# Surrogate-model predictions for known or invented materials (not first-principles results)

## orthorhombic Ti3NSe3 (Cmmm, no. 65)
ML-r2SCAN results
ε_2^inter(3 eV): 9

## Ru2VSi (P4/mmm)
ML-r2SCAN results
ε_2^inter(3 eV): 28